Crystal, Functional, Remark, Band offset CBM(second layer) − CBM(first layer) [eV]
In₀.₇₅Al₀.₂₅As₀.₃₇₅P₀.₆₂₅/CdO on InP(001), ML-HSE06 + SOC, this method failed a lab check, -1.0
β-AlInₓGa₁₋ₓO₃ (x = 0.25)/β-AlGaO₃ on β-Al₀.₇₅Ga₁.₂₅O₃(2̄01), an ML model of a dielectric-dependent hybrid + SOC, this method failed a lab check, 0.2